Properties predicted by machine learning for known or invented materials (not calculations).

Cu3Au (111) in contact with lead tungstate (001) (scheelite type) / ML-r²SCAN+rVV10 with HSE06 band edges / n-type SBH 1.45 eV
HfPt2Zn (Pmmn) / ML-DFT (r2SCAN) / bulk elastic modulus 198 GPa
CuCdAlTe3 (Cc) / ML-r²SCAN+rVV10 / average electron effective mass 0.131 mₑ
Cd(0001) on RuO2(110) (rutile structure) / ML-r²SCAN+rVV10 (remark: this method failed a lab check) / reversible work per unit area to separate the interface into two free surfaces 1.51 J m⁻²
ω-hafnium, dilute V impurity / ML-DFT (r2SCAN) / solution enthalpy referenced to the pure solute element 0.60 eV
Ir(111) on Sr-ended SrHfO3(101) (orthorhombic perovskite structure) / ML-r²SCAN+rVV10 with HSE06 band edges / n-type SBH 3.07 eV
LaMn3Si2 (C2/m), (100) surface / ML-DFT (r2SCAN) / adsorption energy E_ads of H at the r2SCAN level -0.79 eV
silver niobate/Ba0.5Sr0.5TiO3 interface grown on KTa0.25Nb0.75O3(001) / an ML model of a dielectric-dependent hybrid+SOC (remark: this method failed a lab check) / conduction-band offset (Ba0.5Sr0.5TiO3 minus AgNbO3) 0.51 eV
Sr2CaAlWN5 (Cmc2_1) / ML-DFT (r2SCAN) (remark: without LO-TO splitting) / maximum zone-center phonon frequency (no LO-TO splitting) 935 cm⁻¹
Cs4AuBr3 (Cmmm) / ML-r²SCAN+rVV10 / average electron effective mass 0.78 mₑ
nickel, dilute Pt impurity / ML-DFT (r2SCAN) / solution enthalpy referenced to the pure solute element -0.13 eV
K2Ru2I7 (P-1) / ML-r²SCAN+rVV10 / average electron effective mass 7.7 mₑ
LaCu6Zn6 (Immm) / ML-DFT (r2SCAN) / ωp 4.68 eV
I4/mcm TlSe(211) on P-4m2 AlInAs2(001) [zincblende (100)] / ML-r²SCAN+rVV10 with HSE06 band edges / valence-band offset (TlSe minus AlInAs2) 0.11 eV
Li3Nb4P6RhO27 (R-3m) / ML-DFT (r2SCAN) / ΔEf -2.50 eV per atom
SrTi2Nb2Ir8 (Cmcm), neutral vacancy on the Ti sublattice, Ti-rich / ML-DFT (r2SCAN) / formation energy 4.27 eV
YSc3Se6 (P2_1/m), substitutional Zr impurity at the Sc site / ML-r²SCAN with HSE06 band edges (remark: further charges may be stable) / (0/+) CTL above the VBM 1.13 eV
Os3Sc–amorphous zirconia interface / ML-DFT (r2SCAN) (remark: a learned potential made the glass; this method failed a lab check) / eWF 3.94 eV
Ag2MgSiTe4 (I-42m), substitutional B impurity at the Si site / ML-hybrid DFT (HSE06) (remark: further charges may be stable) / (−/0) CTL above the VBM 0.14 eV
VRh3/H-terminated diamond (111) interface / ML-r²SCAN with HSE06 band edges (remark: this method failed a lab check) / n-type SBH 4.45 eV
CoPd3O4 (Fmmm) / ML-r²SCAN+U / ΔEf -0.75 eV per atom
Ti2Tl2Ga2Se2O15 (P2_1/c) / ML-DFT (r2SCAN) / average electron effective mass 2.00 mₑ
uranium (P6_3/mmc), U vacancy hopping, path: the easiest / ML-r²SCAN on a learned potential's paths / diffusion barrier 0.80 eV
Ba2AcLaSb2O10 (P-1) / ML-hybrid DFT (HSE06) (remark: without LO-TO splitting) / maximum zone-center phonon frequency (no LO-TO splitting) 731 cm⁻¹
a-Ge36Te35P16Se13 / ML-r²SCAN+rVV10 (remark: a learned potential made the glass) / dens. 4.91 g/cm3
orthorhombic ScAlN2 (110) [wurtzite (10-10)]/orthorhombic molybdenum trioxide (100) stack / ML-r²SCAN+rVV10 with HSE06 band edges / valence-band offset (ScAlN2 minus MoO3) 2.32 eV
YSbO3 (Pnma) / ML-r²SCAN+U (remark: without LO-TO splitting) / maximum zone-center phonon frequency (no LO-TO splitting) 643 cm⁻¹
crystalline NbZr–amorphous alumina interface / ML-DFT (r2SCAN) (remark: a learned potential made the glass) / work per unit area to separate the interface without relaxation 3.66 J m⁻²
LuAl6InSe11 (P-1) / ML-r²SCAN+rVV10 / bulk elastic modulus 23.6 GPa
a-SiO2/(Na,Bi)Ox/a-HfO2 (Na:Bi = 75:25 in the interlayer) / ML-DFT (r2SCAN) (remark: a learned potential made the glass; this method failed a lab check; the HfO2 is largely crystalline) / ΔVT -1.460 V
Ca2MgCrN4 (I-4), (110) facet / ML-r²SCAN+rVV10 / valence band maximum below the vacuum level 3.40 eV
CaTa2Cu4O5 (Cmcm), (010) facet / ML-DFT (r2SCAN) / workfunction 3.68 eV